formula & space group & method & r²SCAN bandgap including SOC [eV] \\
\hline
Li3Sr2PaSe6 & C2/m & ML-r2SCAN + spin-orbit coupling & 1.66 \\